CaLaFeSnO6 (P21) by ML-r²SCAN+U and HSE06 → high-frequency dielectric constant 4.43
Ca3AlTi2Si3O14F (R-3) by ML-DFT (r2SCAN) → optical dielectric constant calculated with r2SCAN 3.50
Cs2V5WO14 (P63/m) by ML-HSE06, on the structure from r²SCAN+U → high-frequency dielectric constant 3.66
FeMoO4F (C2/c) by ML-r²SCAN+U and HSE06 → high-frequency dielectric constant 3.74